Surrogate-model predictions for possibly hypothetical materials (not simulated directly):

* AlP(110) covered by La: ML-r²SCAN interfacial energy per unit area (γ_int) -2.29 J/m²
* Gd3Au5O12 (P-1): ML-r²SCAN (remark: without LO-TO splitting) highest-frequency Γ mode without LO–TO splitting 680 cm-1
* trigonal Sc2C(0001)/orthorhombic RuSb2(010): ML-r2SCAN+rVV10 (remark: this method failed a lab check) ideal work of separation (W_sep) 2.58 J/m²
* ML WSSe (S side down) supported on Zn(0001): ML-r2SCAN+rVV10 with HSE06 band edges (remark: this method failed a lab check) n-SBH 0.37 eV
* monoclinic Mg5Cr11Tc2Mo5 (C2/m): ML-r²SCAN enthalpy of formation 0.15 eV atom⁻¹
* rhombohedral NaTmS2(10-14) with a cubic Lu2Ti2O7(110) overlayer, lattice match 2: ML-r2SCAN+rVV10 with HSE06 band edges (remark: 4f levels left out) valence band step from NaTmS2 to Lu2Ti2O7 -2.06 eV
* monoclinic ScNi2Sn3 (P2/c): ML-r2SCAN+rVV10 estimated VBM–CBM gap 0.00 eV
* tetragonal LiTlMgF6 (P42nm), evaluated at temperature T = 300 K: ML-r²SCAN isotopically pure lattice thermal conductivity 2.37 W m⁻¹ K⁻¹
* Sr3Th2PuSb6 (P1): ML-r²SCAN hole effective mass m_p* 0.91 mₑ
* cubic PaPt5 (F-43m): ML-r²SCAN (remark: without LO-TO splitting) highest-frequency Γ mode without LO–TO splitting 263 cm-1
* La2NiRh4As3 (P4mm): ML-r²SCAN bulk modulus B_0 141 GPa
* monoclinic RbAgLaCl5 (C2/c): ML-r2SCAN+rVV10 CBM effective mass 4.9 mₑ